Task: estimate the ML-r2SCAN+rVV10 with HSE06 band edges result for Ibam Ba2ZnSb2(011) on I-4 Cu2ZnSnS4(100).
Answer: valence band offset ΔEv (positive if lower in Cu₂ZnSnS₄) 0.77 eV

Task: estimate the ML-DFT-r2SCAN result for non-crystalline SiO₂–Ta₂O₅ (81.7 mol% SiO₂, 18.3 mol% Ta₂O₅) (remark: a learned potential made the glass).
Answer: DC dielectric constant 6.53

Task: estimate the ML-r2SCAN+U result for MgCoF₄ (space group P2₁/c).
Answer: rigidity modulus 45.2 GPa

Q: What does ML-r2SCAN+U give for nickel(II) antimonate (space group Pbcn) (remark: without LO-TO splitting)?
A: The top zone-centre optical mode is 789 cm^-1.

Task: estimate the ML-DFT-r2SCAN result for non-crystalline ZnO–SnO₂–Al₂O₃–Ga₂O₃ (39.5 mol% ZnO, 33.1 mol% SnO₂, 14 mol% Al₂O₃, 13.4 mol% Ga₂O₃) (remark: a learned potential made the glass).
Answer: DC dielectric constant 12.4

Task: estimate the ML-DFT-r2SCAN result for Sr4AlSbO8 (space group Cmmm).
Answer: rigidity modulus 74 GPa

Task: estimate the ML-HSE06, on the structure from r2SCANh result for Y₂BeBi₂O₇ (space group Pcca).
Answer: electronic contribution to the relative permittivity at the HSE06 level 4.40

Q: What does ML-DFT-r2SCAN give for a neutral vacancy on the oxygen sublattice in VSbO₅ (space group P2₁2₁2₁) (O-rich)?
A: The energy of formation is 2.75 eV.

Q: What does an ML model of a learned potential give for a-Ti₀.₄₅Si₀.₄₂Ta₀.₁₃O₁.₇₉₈N₀.₁₇₈?
A: The mass density (ρ) is 3.77 g/cm3.

Q: What does ML-DFT-r2SCAN give for the (01-12) surface of Sc₄Ru₂Zn (space group R-3m)?
A: The workfunction is 3.08 eV.

Task: estimate the ML-DFT-r2SCAN result for Se₃S₂Br₁₀O₅F₁₀ (space group P6₃/m).
Answer: effective mass of holes 6.5 m_e

Task: estimate the ML-DFT-r2SCAN result for AuHf on amorphous HfO2 with 4.5 O/nm² between them (remark: a learned potential made the glass; this method failed a lab check).
Answer: EWF 3.74 eV

Task: estimate the ML-DFT-r2SCAN result for the (110) surface of MgNiRhGa (space group F-43m).
Answer: surface energy σ 1.38 J/m²

Q: What does ML-r2SCAN+D3 give for non-crystalline Ga₅Ge₁₄As₄₁Te₄₀ (at.%) (remark: a learned potential made the glass)?
A: The predicted E_gap (excl. tail states) is 1.10 eV.

Task: estimate the ML-r2SCAN and r2SCAN+rVV10 result for CoCrO₃F·2H₂O (space group P-1).
Answer: low-frequency dielectric constant 6.7

Q: What does ML-r2SCAN+rVV10 give for the WS₂(0001) [P6₃/mmc]/Ba₂SnO₄(001) [I4/mmm] interface (remark: this method failed a lab check)?
A: The ideal work of separation (W_sep) is 0.38 J/m².